Estimates for ideal, clean interfaces

{"formula": "P4/mmm Sr2Nb5O9(001) on P-6m2 WC(10-10)", "xc": "ML-r2SCAN+rVV10", "work of separation [J/m²]": 3.09}
{"formula": "As2Te3(001) (C2/m) deposited on SrZn2P2(0001) (P-3m1)", "xc": "ML-r2SCAN+rVV10", "work of separation [J/m²]": 0.51}
{"formula": "SrAu2O4(112) (I41/a) deposited on BAsO4(100) (I-4)", "xc": "ML-r2SCAN+rVV10", "work of separation [J/m²]": 1.24}
{"formula": "Cu2SnTe3(010) (Imm2) deposited on AgScSe2(10-10) (P-3m1)", "xc": "ML-r2SCAN+rVV10", "remark": "this method failed a lab check: work of separation", "work of separation [J/m²]": 0.33}
{"formula": "NbN(100) (Fm-3m) deposited on Cu3TaSe4(110) (P-43m)", "xc": "ML-r2SCAN+rVV10", "remark": "this method failed a lab check: work of separation", "work of separation [J/m²]": 0.91}
{"formula": "BaSnO3(110) (Pm-3m) deposited on Na2Te(110) (Fm-3m)", "xc": "ML-r2SCAN+rVV10", "work of separation [J/m²]": 0.83}
{"formula": "Hf3Si2(111) (P4/mbm) deposited on KLuS2(10-11) (R-3m)", "xc": "ML-r2SCAN+rVV10", "remark": "this method failed a lab check: work of separation", "work of separation [J/m²]": 1.08}
{"formula": "R-3m LiRhO2(10-14) on Cmc21 Ge2ON2(100)", "xc": "ML-r2SCAN+rVV10", "work of separation [J/m²]": 1.7}
{"formula": "I-42m Zr3GeO8(001) on R-3 NiTiO3(10-11)", "xc": "ML-r2SCAN+rVV10", "work of separation [J/m²]": 1.48}
{"formula": "GaP(110) (F-43m) deposited on NdOCl(001) (P4/nmm)", "xc": "ML-r2SCAN+rVV10", "work of separation [J/m²]": 0.27}
{"formula": "CsO(011) (Immm) deposited on GeAsSe(001) (Pnna)", "xc": "ML-r2SCAN+rVV10", "work of separation [J/m²]": 0.27}
{"formula": "Fm-3m YH2(111) on P-4m2 InGaSb2(100) [zincblende (110)]", "xc": "ML-r2SCAN+rVV10", "remark": "this method failed a lab check: work of separation", "work of separation [J/m²]": 1.2}
{"formula": "CoAl2O4(100) (Fd-3m) deposited on LaOF(001) (P4/nmm)", "xc": "ML-r2SCAN+rVV10", "work of separation [J/m²]": 2.78}
{"formula": "Ni(001)/Al-terminated AlB2(0001) (aluminium diboride type) interface", "xc": "ML-r2SCAN+rVV10", "remark": "this method has passed no lab check, and failed one on pairs that react", "work of separation [J/m²]": 5.22}
{"formula": "P63/mmc Ti2GaN(10-11) on P4/mmm MnGa(001)", "xc": "ML-r2SCAN+rVV10", "work of separation [J/m²]": 3.29}
{"formula": "Nb3Pt(100) (Pm-3n) deposited on K3Bi(0001) (P63/mmc)", "xc": "ML-r2SCAN+rVV10", "remark": "this method failed a lab check: work of separation", "work of separation [J/m²]": 1.31}
{"formula": "BaO2H2(001) (P21/c) deposited on CsN3(100) (I4/mcm)", "xc": "ML-r2SCAN+rVV10", "work of separation [J/m²]": 0.51}
{"formula": "Ti2AlN(0001) (P63/mmc) deposited on Nb5Si3(100) (I4/mcm)", "xc": "ML-r2SCAN+rVV10", "work of separation [J/m²]": 4.42}
{"formula": "PrH2(111) (Fm-3m) deposited on PaN(111) (Fm-3m)", "xc": "ML-r2SCAN+rVV10", "work of separation [J/m²]": 2.08}
{"formula": "ScB2(11-20) (P6/mmm) deposited on FeAl6(001) (Cmcm)", "xc": "ML-r2SCAN+rVV10", "work of separation [J/m²]": 2.82}
{"formula": "Co(0001) on V2C(110) (ζ-Fe2N structure)", "xc": "ML-r2SCAN+rVV10", "remark": "this method has passed no lab check, and failed one on pairs that react", "work of separation [J/m²]": 4.15}
{"formula": "Pd(001)/SiC(110) (zinc blende structure) interface", "xc": "ML-r2SCAN+rVV10", "remark": "this method failed its lab check", "work of separation [J/m²]": 3.63}
{"formula": "Rh(111) (Fm-3m) deposited on NbPd3(112) (I4/mmm)", "xc": "ML-r2SCAN+rVV10", "work of separation [J/m²]": 5.02}
{"formula": "V3B4(001) (Immm) deposited on RbCl(100) (Fm-3m)", "xc": "ML-r2SCAN+rVV10", "remark": "this method failed a lab check: work of separation", "work of separation [J/m²]": 0.47}